# Learned estimates of DFT results for real and hypothetical materials (not first-principles results)

Calculations on orthorhombic NiZn3O4 (Pmn21) with ML-DFT-r2SCAN (remark: without LO-TO splitting) yield a highest phonon wavenumber at q = 0 (without LO–TO splitting) of 565 cm^-1. Calculations on the (2-1-12) surface of trigonal Na9Sr3Ca4Y2O18 (P-31m) with ML-r²SCAN+rVV10 yield a work function Φ of 4.31 eV. Calculations on KNbO3(100) covered by YSb(100) with ML-r²SCAN+rVV10 with HSE06 band edges (remark: this method failed a lab check) yield a Schottky barrier Φ_n of 0.03 eV. Calculations on orthorhombic Sr3ZnIn (Cmcm) with ML-DFT-r2SCAN yield a ħω_p of 3.01 eV. With ML-r²SCAN+U+rVV10 and HSE06, we obtain for orthorhombic K2BaI4 (Pnma) a total (electronic + ionic) dielectric constant of 6.7. Calculations on glassy Te-S-Sb (23 at.% S and 22 at.% Sb, balance Te) with ML-r²SCAN+rVV10 (remark: a learned potential made the glass) yield a Young's modulus of 20.1 GPa. Calculations on orthorhombic CaDyPd10 (Pmmm) with ML-DFT-r2SCAN yield a ħω_p of 4.49 eV. Calculations on antisite titanium on the bismuth sublattice (TiBi) in cubic Bi12TiS20 (I23) with ML-DFT-HSE06 (remark: further charges may be stable) yield a donor level (+/0) above E_v of 1.45 eV. With ML-r²SCAN+rVV10 with HSE06 band edges, we obtain for the RhTe2–PbI2 monolayer interface (remark: this method failed a lab check) a Schottky barrier Φ_n of 0.78 eV. Calculations on amorphous Ge30Si17Se47Te6 with ML-r²SCAN+rVV10 (remark: a learned potential made the glass) yield a Young's modulus of 24.5 GPa. Calculations on the (111) surface of orthorhombic CaPdCu (Pmma) with ML-DFT-r2SCAN yield a surface energy of 1.02 J/m2. With ML-DFT-r2SCAN, we obtain for the (20-1) surface of Zn2FeSi2 (C2/m) a work function Φ of 4.40 eV. With ML-DFT-r2SCAN, we obtain for Er2O2Se (P-3m1) an optical permittivity ε_opt of 5.14. Calculations on tetragonal Tb6NbAl6Cu (P4/mbm) with ML-DFT-r2SCAN yield an intrinsic resistivity at 300 K of 122 μΩ cm. With ML-DFT-r2SCAN, we obtain for Ba4SrAl4PtO13 (Cc) an optical permittivity ε_opt of 3.53. With ML-DFT-r2SCAN, we obtain for orthorhombic zinc metatitanate (Cmc21) a total (electronic + ionic) dielectric constant of 41.1.